These notes report only estimates from a machine-learned model of what the named methods would give, not calculations or measurements. Some random noise has been added.

Note that the estimated HSE06 interstitial trapping energy for a dopant-vacancy complex of composition In2V in Si after capturing interstitial Ni (remark: all defects neutral) is 1.7 eV.
Next is a complex of an Al interstitial and a substitutional vanadium atom in diamond-cubic Ge, where estimated HSE06 puts the E_bind (neutral pair from neutral constituents, > 0 is attractive) at about 1.90 eV.
What does estimated r2SCAN give for the relaxed film-substrate work of separation of Ag(001)/MgF2(100) (rutile type) with 13.1 atoms of O per square nanometre between film and substrate (remark: not checked against measurements)? about 0.5 J m⁻².
Turning to Sc on Ge's site next to interstitial Na in zinc-blende SiGe (F-43m, an ordered alloy), the estimated HSE06 binding energy (isolated defects minus complex) for neutral pair from neutral constituents amounts to 1.70 eV.
What does estimated HSE06 give for the trapping energy (energy released when the neutral cluster binds one more neutral interstitial) of the Ni_i defect held at the vacancy-centred Be4V cluster in α-Ge? 1.40 eV.
The entry for Mn on Mg's site next to Te on O's site in MgO (Fm-3m) records the estimated HSE06 E_bind (isolated defects minus complex) for neutral pair from neutral constituents as about 0.9 eV.
Applied to substitutional B on the Si site at the Si(100) face beneath a layer of a-Ta0.9Nb0.1O2.5 (remark: an idealized interface; a learned potential made the glass), estimated r2SCAN gives the bulk-to-interface segregation energy as -0.31 eV.
For reference, the estimated HSE06 pairing energy (neutral pair from neutral constituents, positive if bound) for a pair made of a silver atom occupying a tin lattice site and an interstitial hydrogen atom in rutile SnO<sub>2</sub> (P4<sub>2</sub>/mnm) is 3.00 eV.
Entry for the Al_i defect added to the BV cluster in diamond-cubic Ge (Fd-3m): estimated HSE06 incremental binding energy (separate cluster and interstitial minus the combined complex, all neutral) = 6.0 eV.
The table lists the estimated r2SCAN segregation energy per atom (most stable interface position minus a position inside the semiconductor) for the Ti interstitial at the junction of PdSi and Si(110) (remark: an idealized interface) as -1.4 eV.
Property: neutral-interstitial binding energy; system: an extra Au atom between lattice sites trapped by a vacancy decorated with four Ga on adjacent substitutional sites in α-Ge; estimated HSE06 value: 4.3 eV.
For interstitial Ni next to interstitial Zr in monoclinic HfO2 (P21/c), the estimated HSE06 pairing energy (neutral pair from neutral constituents, positive means attraction) is -0.3 eV.
